At the ML model of the study of adsorption in HSE06+D4 (starting from r2SCAN's structures) level, the (110) facet of CuMgSe2 [I-42d] shows a HSE06-D4 Ead of S of 0.17 eV.
At the ML-DFT (r2SCAN) level, AlTaTi [P63/mmc] shows a modulus of rigidity of 96 GPa.
At the ML-HSE06+SOC level, the Al0.25Ga0.75As0.8125P0.1875/germanium interface, strained to GaAs (001) (remark: this method failed a lab check) shows a valence-band edge of Al0.25Ga0.75As0.8125P0.1875 above that of Ge of -0.79 eV.
At the ML-DFT (r2SCAN) level, Au3Lu3Sn4 [I-43d] shows an average lattice thermal conductivity κL at 300 K without isotope scattering (Boltzmann transport equation, r2SCAN) of 1.06 W m-1 K-1.
At the ML-r2SCAN+rVV10 level, copper (111)/Si-ended pentamolybdenum trisilicide (110) (remark: this method failed a lab check) shows an ideal work of separation of 3.06 J m-2.
At the ML-DFT (r2SCAN) level, Al2Mo3Nb3 [Pmm2] shows a plasma energy of 3.14 eV.
At the ML-hybrid DFT (HSE06) level, SnH2CAsO6 [C2/m] shows a high-frequency dielectric constant ε∞ of 3.10.
According to ML-DFT (r2SCAN), amorphous Si83Co17 oxide (remark: a learned potential made the glass) has an ε(0) of 4.40.
According to ML-r2SCAN and r2SCAN+rVV10, C7H8N4 [Imm2] has a high-frequency dielectric constant ε∞ of 2.83.
According to ML-DFT (r2SCAN), the crystalline Re3TaN4–alumina interface, with 7 O/nm² at the interface (remark: a learned potential made the glass; this method failed a lab check) has an effective work function of the metal on the dielectric of 5.72 eV.
According to ML-r2SCAN+U and HSE06, AlCu2FeO5 [P1] has a static k value of 12.2.
At the ML-DFT (r2SCAN) level, Ca4Cu2Mg3Ta3W5 [C2/m] shows an estimated electronic band gap of 0.00 eV.
According to ML-r2SCAN+rVV10, the (10-11) facet of CCa8N7Ni7P8Zn [P-3m1] has a workfunction of 3.55 eV.
At the ML-DFT (r2SCAN) level, ZnSnO3 [R-3c] shows a modulus of rigidity of 89 GPa.
According to ML-hybrid DFT (HSE06), the (010) surface of HfZrO4 [P2/c] (from the bulk band edges) has an E_vac − E_VBM of 8.93 eV.
According to ML-r2SCAN with HSE06 band edges, a scandium phosphide contact to 6H-SiC (0001) (remark: this method failed a lab check) has an Ec − EF at the interface of 1.18 eV.
According to ML-DFT (r2SCAN), AgCeLaPd5S8 [Pmmm] has a bulk modulus B0 of 99 GPa.
At the ML-DFT (r2SCAN) level, Mn3Ni8Si5 [P-62m] (remark: without LO-TO splitting) shows an ω_max(Γ) of 428 cm⁻¹.
At the ML-DFT (r2SCAN) level, GeKO5Pa [C2/c] shows a hole effective mass mh* of 2.42 m_e.
According to ML-r2SCAN with hybrid band edges, the Mg0.7Si0.3O1.3/gallium nitride interface (remark: a learned potential made the glass; this method failed a lab check) has an electron tunneling barrier of 2.27 eV.
According to ML-hybrid DFT (HSE06), a neutral Te vacancy in CuSnAlTe3 [Cm] (Te-rich) has an E_form of 2.38 eV.
According to ML-r2SCAN+rVV10 with HSE06 band edges, ML molybdenum diselenide in contact with lead (111) (remark: this method failed a lab check) has an Ec − EF at the interface of 0.48 eV.
According to ML-r2SCAN+rVV10 with HSE06 band edges, cubic magnesium oxide (100) on a tetragonal xenon difluoride (101) substrate has a valence-band edge of MgO above that of XeF2 of 2.29 eV.
At the ML-r2SCAN+rVV10 with HSE06 band edges level, monolayer phosphorene on Ti2CCl2 (remark: this method failed a lab check) shows an Ec − EF at the interface of 0.81 eV.